Surrogate-model predictions

surrogate r2SCAN+rVV10 gives a Cu$_2$O(110)/Mg$_3$NF$_3$(100) junction an ideal work of separation of 1.72 J/m^2.
surrogate r2SCAN+rVV10 predicts that a B$_{13}$C$_2$(0001)/AlN(11$\bar{2}$0) junction (remark: this method failed a lab check: work of separation) has an ideal work of separation of 3.36 J/m^2.
surrogate r2SCAN+rVV10 gives a Zr$_3$Si(110)/Ta$_2$C(0001) junction an ideal work of separation of 4.47 J/m^2.
surrogate r2SCAN+rVV10 predicts that a RhTe(10$\bar{1}$0)/Pm(0001) junction has an ideal work of separation of 2.55 J/m^2.
surrogate r2SCAN+rVV10 predicts that Cmcm Pd3S(111) on Fm-3m Pt(100) has an ideal work of separation of 3.53 J/m^2.
surrogate r2SCAN+rVV10 gives P63/m Nb3Se4(10-10) on I4/mmm Ba2HfS4(001) (remark: this method failed a lab check: work of separation) an ideal work of separation of 0.89 J/m^2.
surrogate r2SCAN+rVV10 gives a NdCd(100)/Ta$_2$C(10$\bar{1}$0) junction an ideal work of separation of 3.83 J/m^2.
surrogate r2SCAN+rVV10 predicts that a NbIr$_3$(111)/MoC(10$\bar{1}$0) junction has an ideal work of separation of 5.18 J/m^2.
surrogate r2SCAN+rVV10 gives an YGe(010)/ZrGe$_2$(021) junction an ideal work of separation of 2.04 J/m^2.
surrogate r2SCAN+rVV10 gives a NbP(101)/Ti$_6$Ge$_5$(011) junction an ideal work of separation of 3.51 J/m^2.
surrogate r2SCAN+rVV10 gives a Cu$_3$Al(001)/SrAu$_2$O$_4$(110) junction (remark: this method failed a lab check: work of separation) an ideal work of separation of 3.55 J/m^2.
surrogate r2SCAN+rVV10 predicts that Cmc21 MoP2(021) on C2/m NbSb2(10-1) has an ideal work of separation of 1.43 J/m^2.
surrogate r2SCAN+rVV10 predicts that a ZnTe(100)/BiInO$_3$(110) junction has an ideal work of separation of 0.85 J/m^2.
surrogate r2SCAN+rVV10 predicts that a Pd$_3$Sn(110)/Al(111) junction has an ideal work of separation of 3.58 J/m^2.
surrogate r2SCAN+rVV10 gives P4/mmm CoPt(100) on Pm-3n Nb3Sn(110) an ideal work of separation of 4.98 J/m^2.
surrogate r2SCAN+rVV10 gives a Mo$_2$N(100)/TiAlN$_2$(110) [rock salt (100)] junction an ideal work of separation of 4.13 J/m^2.
surrogate r2SCAN+rVV10 gives a δ-NbN(100)/Nb$_5$Si$_3$(100) junction an ideal work of separation of 3.17 J/m^2.
surrogate r2SCAN+rVV10 gives R-3m Sb(0001) on P42/n Ag4SiO4(101) (remark: this method failed a lab check: work of separation) an ideal work of separation of 0.99 J/m^2.
surrogate r2SCAN+rVV10 predicts that Pm-3n Nb3Sn(110) on P63/mmc Mg(0001) has an ideal work of separation of 2.62 J/m^2.
surrogate r2SCAN+rVV10 predicts that a PtS$_2$(0001)/6H SiC(0001)B junction has an ideal work of separation of 0.86 J/m^2.
surrogate r2SCAN+rVV10 gives a ZrAl$_3$(101)/Ag(100) junction an ideal work of separation of 2.36 J/m^2.
surrogate r2SCAN+rVV10 gives Cr(110) on top of Ti-terminated 211 MAX-structured Ti$_2$GaC(0001) (remark: this method has passed no lab check, and failed one on pairs that react) an ideal work of separation of 4.42 J/m^2.
surrogate r2SCAN+rVV10 predicts that a Pd$_3$Sn(100)/Ti$_3$AlN(100) junction has an ideal work of separation of 4.84 J/m^2.
surrogate r2SCAN+rVV10 predicts that a LiGa(110)/V(100) junction has an ideal work of separation of 2.47 J/m^2.
surrogate r2SCAN+rVV10 gives Pnma CoB(110) on I4/mmm MoSi2(110) an ideal work of separation of 4.18 J/m^2.
surrogate r2SCAN+rVV10 predicts that Pm-3m CoGa(110) on Pnnm FeAs2(010) (remark: this method failed a lab check: work of separation) has an ideal work of separation of 1.92 J/m^2.
surrogate r2SCAN+rVV10 predicts that a VH$_2$(110)/V$_3$B$_2$(201) junction has an ideal work of separation of 4.31 J/m^2.
surrogate r2SCAN+rVV10 gives P4/mmm TaRu(101) on P6/mmm YSi2(10-10) an ideal work of separation of 3.31 J/m^2.
surrogate r2SCAN+rVV10 predicts that a WSe$_2$(0001)/RuAl$_2$(001) junction has an ideal work of separation of 0.53 J/m^2.
surrogate r2SCAN+rVV10 predicts that a CaNb$_2$O$_6$(010)/CaF$_2$(110) junction has an ideal work of separation of 1.04 J/m^2.
surrogate r2SCAN+rVV10 predicts that P63/mmc MoS2(0001) on Pnma ThS2(001) has an ideal work of separation of 0.4 J/m^2.
surrogate r2SCAN+rVV10 gives a Cr$_3$Si(100)/Zr$_9$S$_2$(001) junction an ideal work of separation of 4.06 J/m^2.